RbHoS₂(101̄4)/Bi₂S₃(100) junction
functional: ML-r2SCAN+rVV10 with HSE06 band edges
remark: 4f levels left out
valence band offset ΔEv (positive if lower in Bi₂S₃): 0.34 eV

Au(111) on lithium metasilicate-structured Li₂SiO₃(100)
functional: ML-r2SCAN+rVV10 with HSE06 band edges
Ec − EF at the interface: 4.54 eV

AgIn on amorphous ZrO2
functional: ML-r2SCAN meta-GGA
remark: a learned potential made the glass; this method failed a lab check
effective workfunction Φ_eff: 3.98 eV

elemental manganese in P4₁32, dilute-limit Sc incorporation
functional: ML-r2SCAN meta-GGA
enthalpy of dissolution of the solute from its elemental form: 0.10 eV

RbGaTe₂ in C2/c, Teᵢ, in the growth that favours it most
functional: ML-r2SCAN with HSE06 band edges
remark: further charges may be stable
defect formation energy at mid-gap: 1.00 eV

amorphous Ta₀.₅₉Zr₀.₂₂Al₀.₁₄Ba₀.₀₅O₂.₁₇₅
functional: ML-r2SCAN+rVV10
remark: a learned potential made the glass
elastic modulus (E): 99 GPa

amorphous Co₀.₆Ga₀.₁₆Nb₀.₁₃Ni₀.₁₁
functional: ML-r2SCAN meta-GGA
remark: a learned potential made the glass
E_form: 0.00 eV/atom

amorphous W₀.₇₂Si₀.₂Ta₀.₀₈O₂.₇₆
functional: ML-r2SCAN+rVV10
remark: a learned potential made the glass
elastic modulus (E): 41.6 GPa

La₆Si₂SbTe₃ in C2/m
functional: ML-r2SCAN+rVV10
plasma energy ħω_p: 2.54 eV

P21/c La2SiO5(100) on P-6m2 InSe(0001)
functional: ML-r2SCAN+rVV10 with HSE06 band edges
valence band offset ΔEv (positive if lower in InSe): -0.64 eV

BaIrSn₂ in Cmcm
functional: ML-PBEsol + spin-orbit coupling
bulk resistivity at room temperature: 38.1 μΩ·cm

RbCsAuBi in P21/m
functional: ML-r2SCAN+rVV10
hole effective mass: 2.00 m_0

MgWFe₄ in F4̄3m, neutral Va_W, W-rich
functional: ML-r2SCAN meta-GGA
defect formation enthalpy ΔHf: 2.20 eV

C8Cl8 in I41/a, (100) surface
functional: ML-r2SCAN meta-GGA
H adsorption energy (r2SCAN): 1.09 eV

amorphous MgTeOxNy (Mg:Te = 79:21, O:N = 71:29)
functional: ML-r2SCAN meta-GGA
remark: a learned potential made the glass
predicted gap with tail states: 2.28 eV

K₄SiS₄ (211) in P4₂/nmc
functional: ML-r2SCAN+rVV10
ionization potential (IP): 3.62 eV